Surrogate-model predictions

estimated r2SCAN gives interstitial iron (Fe_i) diffusion in C (carbon) (space group Fd-3m, #227) (diamond-cubic, neutral) a migration barrier of 1.28 eV.

ML-predicted HSE06 gives N migration by the interstitial mechanism in Al2O3 (space group R-3c) (corundum, charge -1) a migration barrier of 2.01 eV.

estimated HSE06 predicts that the (Ga_C + Vac_Si) complex in 4H-silicon carbide (remark: shallow levels aren't counted) has a transition level above valence band (+2/+1) of 0.06 eV.

ML-estimated HSE06 gives the (Ga_La + Y_La) complex in A-lanthanum oxide a binding energy (positive if they attract) (Ga_La(+1) + Y_La(0) → Ga_La–Y_La(+1)) of 0.16 eV.